A fitted model's guesses (not simulated directly):

Calculations on F-43m ZnS(110) on R-3m CdCN2(01-12) with ML-r2SCAN+rVV10 (remark: this method failed a lab check) yield an ideal work of separation (W_sep) of 0.65 J/m². Calculations on the Ba2UNpO6(001) surface [P4/m] (from the bulk band edges) with ML-HSE06 yield an ionization potential (IP) of 2.57 eV. Calculations on NaRaHfSbO6 [P42/mmc] with ML-HSE06 (remark: without LO-TO splitting) yield an ω_max(Γ) of 840 cm^-1. Calculations on V3Sn deposited on a-SiO2 with ML-r2SCAN (remark: a learned potential made the glass) yield a work of separation W_sep without relaxation of 0.36 J/m². Calculations on CsHgInSe3 [C2/c] with ML-r2SCAN yield an E_form of -0.85 eV/atom. With an ML model of a dielectric-dependent hybrid with spin–orbit coupling, we obtain for La0.5Y0.5Al0.75Sc0.25O3/Sr0.5Pb0.5TiO3 on KTa0.5Sb0.5O3(001) (remark: this method failed a lab check) a CBO (Sr0.5Pb0.5TiO3 relative to La0.5Y0.5Al0.75Sc0.25O3) of -3.00 eV. With ML-r2SCAN+rVV10 with HSE06 band edges, we obtain for interstitial H in K3AlAs2 [P-1] (in the growth that favours it most) (remark: further charges may be stable) a formation energy for E_F in the middle of the band gap of 0.78 eV. Calculations on NbMnRh14 [P4/mmm] with ML-r2SCAN yield a free-carrier plasma frequency of 4.66 eV. Calculations on Ti0.97Si0.03 glass (2.985 g/cm3) with ML-r2SCAN+rVV10 (remark: a learned potential made the glass) yield a Young's modulus (Y) of 149 GPa. With ML-r2SCAN, we obtain for the InAlAs2(110)–ZrAs interface an interfacial energy of 0.86 J/m². With ML-r2SCAN+rVV10, we obtain for OsPoTe [P2_1/c] a directionally averaged lattice thermal conductivity κ_l at 300 K for a monoisotopic composition (Peierls–Boltzmann equation, r2SCAN) of 17.2 W m-1 K-1. Calculations on CuGeAs [F-43m] with ML-r2SCAN yield an incompressibility of 81 GPa. Calculations on the 6H-SiC(000-1)–Os interface with ML-r2SCAN with HSE06 band edges (remark: this method failed a lab check) yield an n-SBH of 0.93 eV. Calculations on the LuMoO4Br(10-1) surface [C2/m] with ML-RPBE yield a N adsorption energy (RPBE) of 2.46 eV. Calculations on a film of Os(0001) on BaWO4(001) with ML-r2SCAN+rVV10 (remark: this method failed a lab check) yield a separation work of 0.86 J/m². With ML-r2SCAN+rVV10 with HSE06 band edges, we obtain for a film of Pt(111) on BeAl2O4(100) an n-SBH of 5.93 eV.